# Neural-network predictions for materials that may not exist

[ML-r2SCAN meta-GGA] Ca2CuGe3In4 (space group P-4m2): average imaginary part of the interband relative permittivity (800–2500 nm) = 26.9
[ML-r2SCAN meta-GGA] Cu10Y3 (space group P63/m): average imaginary part of the interband relative permittivity (800–2500 nm) = 48.3
[ML-r2SCAN meta-GGA] Nb2ScGe2 (space group P4/mbm): average imaginary part of the interband relative permittivity (800–2500 nm) = 28.5
[ML-r2SCAN meta-GGA] Sc8SiP3Ir4 (space group P-1): average imaginary part of the interband relative permittivity (800–2500 nm) = 25.7